A fitted model's guesses for known or invented materials.

When tetragonal Lu5Pd2Bi (I4/mcm) is calculated with ML-r2SCAN meta-GGA, the bulk modulus B is 71 GPa.
When an Y-on-Ba substitution (YBa) in orthorhombic BaGa4O7 (Pmn21) is calculated with ML-DD-RSH-CAM (remark: further charges may be stable), the (0/+1) CTL above the VBM is 5.93 eV.
When rhombohedral SrAg2Zn9 (R-3m) is calculated with ML-r2SCAN meta-GGA, the G-modulus is 40.6 GPa.
We ran ML-r2SCAN meta-GGA on glassy SiSrTaON (29.1 at.% Si, 3.1 at.% Sr, 2.4 at.% Ta, 61.5 at.% O and 3.9 at.% N) (remark: a learned potential made the glass) and found that its form. energy is -2.81 eV atom⁻¹.
When tetragonal GeRuO4 (P-421m) is calculated with ML-r2SCAN meta-GGA, the conduction-band effective mass is 2.47 m₀.
When the (11-20) facet of rhombohedral CdAl4As4O (R3m) is calculated with ML-r2SCAN meta-GGA, the ionisation energy is 5.50 eV.
We ran ML-r²SCAN+rVV10 on the (110) surface of Bi2TiSe5 (Cmcm) and found that its specific surface energy is 0.27 J m⁻².
When the (11-20) facet of hexagonal NiFeTe3 (P-6c2) is calculated with ML-r²SCAN+rVV10, the specific surface energy is 0.50 J m⁻².
When a N vacancy (VN) in trigonal BeZrN2 (P3m1) is calculated with ML-DD-RSH-CAM (remark: further charges may be stable), the (0/+1) CTL above the VBM is 3.07 eV.
When amorphous S0.48Te0.33Ge0.19 is calculated with ML-r²SCAN+D3 (remark: a learned potential made the glass), the predicted Eg (without band tails) is 1.48 eV.
When a W (110) coating on WSi2 (110) is calculated with ML-r²SCAN+rVV10 (remark: this method failed a lab check), the work of separation is 5.28 J m⁻².
We ran ML-r²SCAN+rVV10 on a CoAl (110) coating on TiB (210) (remark: this method failed a lab check) and found that its work of separation is 4.02 J m⁻².
We ran ML-r²SCAN+rVV10 on the (010) facet of orthorhombic La2AgIn (Pmm2) and found that its electron work function is 3.19 eV.
We ran ML-HSE06 hybrid DFT on CuZn2F6 (P42/mnm) and found that its predicted band gap Eg is 4.40 eV.
When GaAs0.4375P0.5625/Al0.75Ga0.25P on Hg0.0625Zn0.9375S(110) is calculated with ML-HSE06+SOC (remark: this method failed a lab check), the conduction-band offset (Al0.75Ga0.25P minus GaAs0.4375P0.5625) is -0.41 eV.
When F-43m InP(110) on P-6m2 GaSe(0001) is calculated with ML-r²SCAN+rVV10 (remark: this method failed a lab check), the work of separation is 0.24 J m⁻².